formula  functional  mass per unit volume [g cm⁻³]
amorphous Si-Y-Mg-O (cation ratio Si:Y:Mg = 64:29:7)  an ML model of a learned potential  3.2